Surrogate-model predictions for possibly hypothetical materials

ML-r2SCAN+rVV10 run on tetragonal AgAu2AsS4 (I-42m) finished: direction-averaged coefficient of linear thermal expansion (CLTE) at 300 K = 8.1 ×10⁻⁶ K⁻¹
ML-r2SCAN with HSE06 band edges run on monoclinic Zn2V2O7 (C2/c), Al incorporated on the Zn sublattice (Al(Zn)), at the defect's most favorable μ limit (remark: further charges may be stable) finished: defect formation energy E^f for a mid-gap Fermi level = -0.52 eV
ML-r2SCAN+rVV10 run on hexagonal TaNi2 (10-12) surface (P6/mmm) finished: WF = 4.42 eV
ML-r2SCAN+rVV10 with HSE06 band edges run on DyCl3(001) (Cmcm) on WSe2(0001) (P6_3/mmc), coincidence cell 2 (remark: 4f levels left out) finished: valence band offset E_v(DyCl3) − E_v(WSe2) = -3.56 eV
ML-DFT (PBEsol) run on hexagonal VNbB4 (10-13) surface (P6/mmm) finished: WF = 4.45 eV
ML-r2SCAN+rVV10 with HSE06 band edges run on Ba3As2O8(01-15) (R-3m) on CuAlTe2(103) (I-42d) finished: valence band offset E_v(Ba3As2O8) − E_v(CuAlTe2) = -3.83 eV
ML-r2SCAN with HSE06 band edges run on BaCa2O3 (Immm), Ca vacancy, in the growth that favours it most (remark: further charges may be stable) finished: defect formation energy E^f for a mid-gap Fermi level = 0.30 eV
ML-r2SCAN meta-GGA run on amorphous Co0.56Fe0.37W0.07 (remark: a learned potential made the glass; the modulus is about 15% above a fully relaxed glass's) finished: elastic modulus = 167 GPa